Estimated by a model fitted to DFT

- hexagonal Os(0001) grown on rhombohedral RhF3(01-12): ML-estimated r²SCAN+rVV10 (remark: this method failed a lab check: work of separation) work of separation per unit area 1.89 J m-2
- cubic SrPd2(110) grown on orthorhombic Hf3AlN(001): ML-estimated r²SCAN+rVV10 work of separation per unit area 3.08 J m-2
- cubic Nb(111) grown on rhombohedral RbDyS2(10-14): ML-estimated r²SCAN+rVV10 (remark: this method failed a lab check: work of separation) work of separation per unit area 1.76 J m-2
- rhombohedral YOF(01-12) grown on rhombohedral YI3(0001): ML-estimated r²SCAN+rVV10 work of separation per unit area 0.26 J m-2
- hexagonal Zr5Ge3(0001) grown on trigonal MgBr2(0001): ML-estimated r²SCAN+rVV10 (remark: this method failed a lab check: work of separation) work of separation per unit area 0.59 J m-2
- cubic TlBr(110) grown on trigonal CaMg2Sb2(0001): ML-estimated r²SCAN+rVV10 work of separation per unit area 0.62 J m-2
- cubic LuPd(110) grown on cubic Ca(100): ML-estimated r²SCAN+rVV10 work of separation per unit area 1.48 J m-2
- hexagonal WN(10-12) grown on tetragonal W2B(001): ML-estimated r²SCAN+rVV10 work of separation per unit area 5.85 J m-2
- Pnma SrNbO3(010) on I4/mmm WSi2(001): ML-estimated r²SCAN+rVV10 work of separation per unit area 2.07 J m-2
- trigonal La2O2Se(01-11) grown on tetragonal CuGaS2(101): ML-estimated r²SCAN+rVV10 work of separation per unit area 0.54 J m-2
- film of Al3Sc(111) on TaN-terminated ε-Fe2N-structured Ta2N(10−11): ML-estimated r²SCAN+rVV10 (remark: this method has passed no lab check, and failed one on pairs that react) interface separation energy 2.52 J m-2
- Fm-3m PbSe(100) on P-3m1 Mg3Sb2(10-11): ML-estimated r²SCAN+rVV10 work of separation per unit area 0.67 J m-2
- tetragonal YB4(100) grown on rhombohedral Bi(01-15): ML-estimated r²SCAN+rVV10 work of separation per unit area 1.47 J m-2
- orthorhombic V3B4(001) grown on tetragonal MgF2(100): ML-estimated r²SCAN+rVV10 (remark: this method failed a lab check: work of separation) work of separation per unit area 1.06 J m-2
- cubic Ba3SnO(110) grown on hexagonal MoC(11-20): ML-estimated r²SCAN+rVV10 work of separation per unit area 1.25 J m-2
- hexagonal Ti3AlC2(0001) grown on hexagonal YGa2(10-11): ML-estimated r²SCAN+rVV10 work of separation per unit area 3.14 J m-2
- orthorhombic AuSn4(010) grown on hexagonal TaSi2(10-10): ML-estimated r²SCAN+rVV10 work of separation per unit area 2.1 J m-2
- hexagonal Mg(10-10) grown on cubic YIr2(111): ML-estimated r²SCAN+rVV10 work of separation per unit area 2.87 J m-2
- cubic Co(111) grown on tetragonal Zr5Te4(100): ML-estimated r²SCAN+rVV10 work of separation per unit area 1.9 J m-2
- orthorhombic AuSn4(010) grown on tetragonal Ba2SnO4(001): ML-estimated r²SCAN+rVV10 (remark: this method failed a lab check: work of separation) work of separation per unit area 0.59 J m-2
- tetragonal Ni3P(110) grown on cubic ZrIr3(100): ML-estimated r²SCAN+rVV10 work of separation per unit area 3.94 J m-2
- film of Ga(010) on molybdite-structured MoO3(100): ML-estimated r²SCAN+rVV10 (remark: this method failed a lab check: a work of adhesion's change between two substrates) interface separation energy 0.99 J m-2
- Fm-3m LiF(100) on I-4 Cu2ZnGeTe4(001): ML-estimated r²SCAN+rVV10 work of separation per unit area 0.25 J m-2
- film of Pt(001) on andalusite-structured Al2SiO5(001): ML-estimated r²SCAN+rVV10 (remark: this method failed a lab check: a work of adhesion's change between two substrates) interface separation energy 0.96 J m-2